ML-r2SCAN+rVV10 gives amorphous Zr21.8Hf6.6Nb3.3Y1.3O67 (remark: a learned potential made the glass) a density of 6.24 g/cm³.